Output of a DFT surrogate for known or invented materials (not first-principles results):

With ML-DFT (r2SCAN), we obtain for Ca₆CrIn₂Au₉ in Imma, #74 a CIELAB lightness L* of 82.6.

With ML-DFT (r2SCAN), we obtain for Sc2Pd2Si in C2/c a CIELAB lightness L* of 76.1.